These calculated values have been blurred a little, so none is exact

When the O vacancy immediately neighbouring Ti substituting for Hf in polar orthorhombic HfO2 is calculated with approximate HSE06, the (+2/+1) level measured from the valence band maximum is 3.66 eV.